1. Ta18.7Si8.9Al3.1O69.3 glass: ML-r2SCAN meta-GGA (remark: a learned potential made the glass) static dielectric constant 10.9
2. Bi36.7Te2.8O60.6 glass: ML-r2SCAN meta-GGA (remark: a learned potential made the glass) static dielectric constant 25.8
3. Sn21.9Si7.2Al5.1O65.8 glass: ML-r2SCAN meta-GGA (remark: a learned potential made the glass) static dielectric constant 11.4
4. amorphous Ga53N28Ta19 oxide: ML-r2SCAN meta-GGA (remark: a learned potential made the glass) static dielectric constant 11.1
5. amorphous Ga64Si36 oxide: ML-r2SCAN meta-GGA (remark: a learned potential made the glass) static dielectric constant 7.9
6. Al–Zr–O–N glass (25.5 at.% Al, 14.3 at.% Zr, 47 at.% O and 13.2 at.% N): ML-r2SCAN meta-GGA (remark: a learned potential made the glass) static dielectric constant 15.1
7. Hf–Ti–Zr–O–N glass (25 at.% Hf, 10.4 at.% Ti, 3.1 at.% Zr, 30.8 at.% O and 30.8 at.% N): ML-r2SCAN meta-GGA (remark: a learned potential made the glass) static dielectric constant 27.8
8. Nb24.5B5.7O69.8 glass: ML-r2SCAN meta-GGA (remark: a learned potential made the glass) static dielectric constant 19.6
9. BCSe glass (atomic ratio B:C:Se = 45:45:10, ρ = 2.305 g/cm³): ML-r2SCAN meta-GGA (remark: a learned potential made the glass) static dielectric constant 12.7
10. Ta23Ti4.8Sc2.1O70.1 glass: ML-r2SCAN meta-GGA (remark: a learned potential made the glass) static dielectric constant 20.1
11. Pb25Hf9.2Si7.5O58.3 glass: ML-r2SCAN meta-GGA (remark: a learned potential made the glass) static dielectric constant 18.0
12. amorphous Sb44Ge34Te22: ML-r2SCAN meta-GGA (remark: a learned potential made the glass) static dielectric constant 37.6
13. amorphous Hf42Al30Ta28 oxide: ML-r2SCAN meta-GGA (remark: a learned potential made the glass) static dielectric constant 15.8
14. amorphous Hf67Ta18Mg15 oxide: ML-r2SCAN meta-GGA (remark: a learned potential made the glass) static dielectric constant 18.6
15. amorphous Ti64Ga36 oxide: ML-r2SCAN meta-GGA (remark: a learned potential made the glass) static dielectric constant 21.9
16. GeTeSe glass (atomic ratio Ge:Te:Se = 6:43:51): ML-r2SCAN meta-GGA (remark: a learned potential made the glass) static dielectric constant 21.1
17. Y19.9Nb14.4O65.8 glass: ML-r2SCAN meta-GGA (remark: a learned potential made the glass) static dielectric constant 21.3
18. GeTeSe glass (atomic ratio Ge:Te:Se = 6:57:37): ML-r2SCAN meta-GGA (remark: a learned potential made the glass) static dielectric constant 24.9
19. Ta17.9Ti9.9Sc3.1O69.1 glass: ML-r2SCAN meta-GGA (remark: a learned potential made the glass) static dielectric constant 21.6
20. Zn35Ga4.9W4.4O55.7 glass: ML-r2SCAN meta-GGA (remark: a learned potential made the glass) static dielectric constant 13.8
21. GeSe glass (atomic ratio Ge:Se = 19:81): ML-r2SCAN meta-GGA (remark: a learned potential made the glass) static dielectric constant 7.8
22. amorphous Al42Si29B29 oxynitride with 30% N: ML-r2SCAN meta-GGA (remark: a learned potential made the glass) static dielectric constant 6.65
23. amorphous Sb21Sr12Se48Te19: ML-r2SCAN meta-GGA (remark: a learned potential made the glass) static dielectric constant 26.1
24. Si23.6Al6B5.6O64.7 glass: ML-r2SCAN meta-GGA (remark: a learned potential made the glass) static dielectric constant 4.10
25. GeSbTeSe glass (atomic ratio Ge:Sb:Te:Se = 12:36:42:10): ML-r2SCAN meta-GGA (remark: a learned potential made the glass) static dielectric constant 40.4
26. Si–Ba–O–N glass (31.5 at.% Si, 7.9 at.% Ba, 40 at.% O and 20.6 at.% N): ML-r2SCAN meta-GGA (remark: a learned potential made the glass) static dielectric constant 8.1
27. amorphous B64Al18Ti18 oxide: ML-r2SCAN meta-GGA (remark: a learned potential made the glass) static dielectric constant 6.16
28. Al24La8.5Zr6.2O61.2 glass: ML-r2SCAN meta-GGA (remark: a learned potential made the glass) static dielectric constant 14.8
29. amorphous Zr63Hf25Nb6B6 oxide: ML-r2SCAN meta-GGA (remark: a learned potential made the glass) static dielectric constant 21.8
30. Si25.2Ca4.8Al4.1Na3O62.9 glass: ML-r2SCAN meta-GGA (remark: a learned potential made the glass) static dielectric constant 5.66
31. Ge27.6B6.9O65.5 glass: ML-r2SCAN meta-GGA (remark: a learned potential made the glass) static dielectric constant 5.23
32. amorphous Hf48Zr31Al21 oxynitride with 39% N: ML-r2SCAN meta-GGA (remark: a learned potential made the glass) static dielectric constant 22.5